Surrogate-model predictions

compound, space group, case, theory, result
alpha-quartz SiO2, P3221, I_O-Sc_Si complex, surrogate HSE06, defect-pair binding energy for I_O(+2) + Sc_Si(+1) → I_O–Sc_Si(+3) 3.78 eV
alpha-Al2O3, R-3c, complex of As on the O site and a C_O substitution, surrogate HSE06, defect-pair binding energy for As_O(+1) + C_O(+2) → As_O–C_O(+3) 3.26 eV
4H-SiC, -, aluminum substituting for carbon paired with bromine in place of one carbon atom, ML-estimated HSE06, complex binding energy for total charge +2 1.4 eV
monoclinic HfO2, -, nearest-neighbor pair of silicon substituting for oxygen and aluminum on the hafnium site, surrogate HSE06, complex binding energy with E_F at the host's own trapped hole's level 2.37 eV